Estimated by a model fitted to DFT

alpha-SnO (P4/nmm), Te<sub>O</sub>–V<sub>Sn</sub>
functional: ML-estimated HSE06 hybrid DFT
pairing energy (positive = bound) for E<sub>F</sub> at the CBM: 1.12 eV

anatase (TiO<sub>2</sub>), Br<sub>O</sub>–Cu<sub>i</sub>
functional: surrogate HSE06 hybrid DFT
pairing energy (positive = bound) for (Br<sub>O</sub>-Cu<sub>i</sub>)<sup>•••••</sup> from Br<sub>O</sub><sup>•••</sup> + Cu<sub>i</sub><sup>••</sup>: -0.54 eV

bixbyite Sc<sub>2</sub>O<sub>3</sub> (Ia-3), V<sub>Sc</sub>-mediated Cd<sub>Sc</sub> diffusion, charge state -3
functional: surrogate r2SCAN meta-GGA
migration barrier: 2.4 eV

HfSiO<sub>4</sub> (I4<sub>1</sub>/amd), Re<sub>Hf</sub>–Sn<sub>Hf</sub>
functional: ML-estimated HSE06 hybrid DFT
pairing energy (positive = bound) for (Re<sub>Hf</sub>-Sn<sub>Hf</sub>)<sup>••</sup> from Re<sub>Hf</sub><sup>••</sup> + Sn<sub>Hf</sub><sup>×</sup>: -0.05 eV

diamond-cubic Ge (Fd-3m), interstitial Co next to interstitial Cu
functional: ML-estimated HSE06 hybrid DFT
pairing energy (positive = bound) for (Co<sub>i</sub>-Cu<sub>i</sub>)<sup>••</sup> from Co<sub>i</sub><sup>•</sup> + Cu<sub>i</sub><sup>•</sup>: -0.13 eV

BN (F-43m), Nb<sub>B</sub>–Ti<sub>B</sub>
functional: surrogate HSE06 hybrid DFT
pairing energy (positive = bound) for (Nb<sub>B</sub>-Ti<sub>B</sub>)′ from Nb<sub>B</sub><sup>×</sup> + Ti<sub>B</sub>′: 1.79 eV

zinc-blende GaP (F-43m), Mo<sub>Ga</sub>–Cr<sub>i</sub>
functional: ML-HSE06 hybrid DFT
remark: shallow levels aren't counted
trap depth E<sub>c</sub> − E<sub>t</sub> (0/−): 0.47 eV

2H-AlN, La<sub>Al</sub>–Te<sub>N</sub>
functional: surrogate HSE06 hybrid DFT
remark: shallow levels aren't counted
trap level E<sub>t</sub> − E<sub>v</sub> (+/0): 5.06 eV